Machine-learning estimates, not calculations

## zinc-blende CdTe, F occupying one Te site next to Y at a site normally held by Cd
estimated HSE06 results
binding energy of the 0 complex: 0.88 eV

## monoclinic HfO2, nearest-neighbor pair of interstitial Co and Zr at a Hf site
estimated HSE06 results
binding energy (Fermi level at the host's own trapped hole's level): 0.07 eV

## crystalline InGaZnO4, with Ga and Zn ordered in rows, Sc_Ga-Sr_In pair
ML-predicted HSE06 results
binding energy (positive if they attract) (Sc_Ga(0) + Sr_In(0) → Sc_Ga–Sr_In(0)): 0 eV

## wurtzite AlN, first-neighbour pair formed by the Li_Al substitutional defect and Be at an interstitial site
estimated HSE06 results
energy lowering upon pairing, Li_Al(-1) + Be_i(+2) → Li_Al–Be_i(+1): 2.78 eV

## β-Ga2O3, Ca at a site normally held by Ga in the first coordination shell of I at a site normally held by O
ML-estimated HSE06 results
reaction energy gain for Ca_Ga(+1) + I_O(+3) → Ca_Ga–I_O(+4): 1.92 eV

## Hf0.5Zr0.5O2 in hafnia's polar orthorhombic form, with Hf and Zr in alternate (001) planes, substitutional N on the O site immediately neighbouring the Li interstitial
surrogate HSE06 results
remark: shallow levels aren't counted
ε(+6/+4) above the valence band maximum: 1.14 eV

## 4H-SiC, Ti_Si-Cr_i pair
ML-HSE06 results
binding energy of the pair in charge state +1: 0.71 eV

## diamond cubic Si in Fd-3m, Fe_i-H_i complex
ML-HSE06 results
fixed-charge binding energy (q = +1): 0.71 eV

## C in Fd-3m, B migration by the interstitial mechanism, diamond-cubic, charge +3
surrogate HSE06 results
hopping barrier for long-range diffusion: 1.3 eV

## germanium, B_Ge-Cl_Ge complex
ML-estimated HSE06 results
reaction energy gain for B_Ge(-1) + Cl_Ge(+1) → B_Ge–Cl_Ge(0): 0.41 eV

## monoclinic ZrO2, nearest-neighbour pair of Ti occupying one Zr site and the In_Zr substitutional defect
ML-HSE06 results
binding energy (positive if they attract) (between neutral defects): 0.22 eV

## 2H-MoS2 in P63/mmc, Si_Mo-Sn_Mo pair
estimated HSE06 results
pair binding energy for a Fermi level at the conduction band's bottom: -0.99 eV